compound	functional	estimated energy gap of the first layer [eV]
interface of In0.3125Al0.6875As0.375Sb0.625 with GaSb on a (110) GaSb substrate	ML-HSE06 + SOC	1.3
Al0.5Ga0.5N/In0.1875Ga0.8125N on In0.0625Ga0.9375N(0001)	ML-HSE06 + SOC	4.0